Estimates, from a fitted model

# ML-estimated high-frequency permittivity; ML-estimated band gap [eV]; ML-estimated formation enthalpy [eV per atom]
LiNbSiO5 | 3.7 4.42 -2.9
Cd0.88Mg0.12P2 (cadmium magnesium phosphide) [No. 98] | 9 1.76 -0.21
SeI4 | 8 1.20 0.03
Rb3Li3P4Pd6S19 | 5.1 2.02 -0.75
Li0.4Ag0.6InSe2 (lithium silver indium selenide) | 6.3 1.59 -0.67
Ho2Se3 (holmium selenide) | 6.8 2.01 -2.1
AgSn2I4Cl | 6.9 2.14 -0.55
As2Au3Cl15 | 4.0 2.31 -0.51
K3YSb2 (potassium yttrium antimonide) | 6.7 1.00 -0.73
Lu3Ga3CuWO13 | 4.1 2.90 -2.7
Ba3TbZr2InS10 | 6.5 1.89 -2.0
Pb0.7Sn0.3S (lead tin sulfide) | 17 0.77 -0.50
K2Na3I5 | 2.9 5.56 -1.6
KY2H8N5 | 3.2 3.49 -0.67
Na2SiP2 | 6.2 2.02 -0.54
Mg2Pb2OF6 | 2.9 5.11 -2.9
RbGeF3 | 2.3 5.16 -2.6
La2NiIrO6 (lanthanum nickel iridium oxide) | 6.7 0.40 -2.5
TeBr3 | 5.5 2.16 -0.41
SbH5 | 3.6 5.70 0.27
AgC4Cl5 | 3.4 3.67 -0.13
SiAsO | 5.3 2.39 -1.3
MnS2O6 | 2.7 5.14 -1.6
Fe0.92S0.06O0.94 | 6.1 1.24 -1.4